According to ML-r2SCAN with HSE06 band edges, ErGa2 on diamond(001) (remark: this method failed a lab check; 4f levels left out) has an Ec − EF at the interface of 4.2 eV. At the ML-r2SCAN with HSE06 band edges level, AlGaN2(0001) contacted by TiSe (remark: this method failed a lab check) shows an Ec − EF at the interface of 0.7 eV. At the ML-r2SCAN with HSE06 band edges level, diamond(001) contacted by ScGe (remark: this method failed a lab check) shows an Ec − EF at the interface of 4.0 eV. According to ML-r2SCAN with HSE06 band edges, Si(001) contacted by ReB2 (remark: this method failed a lab check) has an Ec − EF at the interface of 0.5 eV. According to ML-r2SCAN with HSE06 band edges, InAs(110) contacted by HfPd3 (remark: this method failed a lab check) has an Ec − EF at the interface of -0.4 eV. At the ML-r2SCAN with HSE06 band edges level, GaN(10-10) contacted by ScIr2 (remark: this method failed a lab check) shows an Ec − EF at the interface of 1.3 eV. According to ML-r2SCAN with HSE06 band edges, β-Ga2O3(100) contacted by ZrOs2 (remark: this method failed a lab check) has an Ec − EF at the interface of 0.2 eV. According to ML-r2SCAN with HSE06 band edges, CdS(000-1) contacted by PtBi2 (remark: this method failed a lab check) has an Ec − EF at the interface of 0.6 eV. According to ML-r2SCAN with HSE06 band edges, Os on diamond(001) (remark: this method failed a lab check) has an Ec − EF at the interface of 4.4 eV. According to ML-r2SCAN with HSE06 band edges, InGaP2(110) contacted by CaAl2 (remark: this method failed a lab check) has an Ec − EF at the interface of 0.7 eV. At the ML-r2SCAN with HSE06 band edges level, H-terminated diamond(110) contacted by ErAs (remark: this method failed a lab check; 4f levels left out) shows an Ec − EF at the interface of 4.3 eV. According to ML-r2SCAN with HSE06 band edges, Ni3B on InP(110) (remark: this method failed a lab check) has an Ec − EF at the interface of 0.3 eV. According to ML-r2SCAN with HSE06 band edges, Er3Si5 on c-BN(001) (remark: this method failed a lab check; 4f levels left out) has an Ec − EF at the interface of 3.3 eV. At the ML-r2SCAN with HSE06 band edges level, ZrIr3 on Si(001) (remark: this method failed a lab check) shows an Ec − EF at the interface of 0.5 eV. At the ML-r2SCAN with HSE06 band edges level, Rh2Sn on GaP(110) (remark: this method failed a lab check) shows an Ec − EF at the interface of 1.3 eV. At the ML-r2SCAN with HSE06 band edges level, Si(111) contacted by Ta2C (remark: this method failed a lab check) shows an Ec − EF at the interface of 0.4 eV. At the ML-r2SCAN with HSE06 band edges level, Ga2AsP(001) contacted by GdSi2 (remark: this method failed a lab check; 4f levels left out) shows an Ec − EF at the interface of 1.0 eV. At the ML-r2SCAN with HSE06 band edges level, GaN(0001) contacted by Nb3Au (remark: this method failed a lab check) shows an Ec − EF at the interface of 0.5 eV. At the ML-r2SCAN with HSE06 band edges level, H-terminated diamond(111) contacted by YGe (remark: this method failed a lab check) shows an Ec − EF at the interface of 3.7 eV. At the ML-r2SCAN with HSE06 band edges level, CuGa2 on β-Ga2O3(001) (remark: this method failed a lab check) shows an Ec − EF at the interface of 0.8 eV. According to ML-r2SCAN with HSE06 band edges, O-terminated diamond(001) contacted by Zr (remark: this method failed a lab check) has an Ec − EF at the interface of 3.3 eV. At the ML-r2SCAN with HSE06 band edges level, Ge(111) contacted by MgY (remark: this method failed a lab check) shows an Ec − EF at the interface of 0.4 eV. According to ML-r2SCAN with HSE06 band edges, Ta2AlC on CdZnTe2(001) (remark: this method failed a lab check) has an Ec − EF at the interface of 0.6 eV. At the ML-r2SCAN with HSE06 band edges level, 6H-SiC(0001) contacted by ZrCr2 (remark: this method failed a lab check) shows an Ec − EF at the interface of 0.9 eV. According to ML-r2SCAN with HSE06 band edges, diamond(001) contacted by TiSb (remark: this method failed a lab check) has an Ec − EF at the interface of 3.9 eV. At the ML-r2SCAN with HSE06 band edges level, 3C-SiC(110) contacted by AuPb3 (remark: this method failed a lab check) shows an Ec − EF at the interface of 0.6 eV. At the ML-r2SCAN with HSE06 band edges level, N-terminated diamond(001) contacted by Y3Ge5 (remark: this method failed a lab check) shows an Ec − EF at the interface of 3.4 eV. At the ML-r2SCAN with HSE06 band edges level, 3C-SiC(001) contacted by AuCu3 (remark: this method failed a lab check) shows an Ec − EF at the interface of 0.5 eV. According to ML-r2SCAN with HSE06 band edges, Ta2Se on InGaP2(110) (remark: this method failed a lab check) has an Ec − EF at the interface of 0.7 eV. According to ML-r2SCAN with HSE06 band edges, β-Ga2O3(-201) contacted by Hf2Au (remark: this method failed a lab check) has an Ec − EF at the interface of -0.3 eV. According to ML-r2SCAN with HSE06 band edges, BAs(001) contacted by La2Ni3 (remark: this method failed a lab check) has an Ec − EF at the interface of 1.2 eV. According to ML-r2SCAN with HSE06 band edges, PdGa on Si(110), with segregated Se (remark: this method failed a lab check) has an Ec − EF at the interface of 0.4 eV.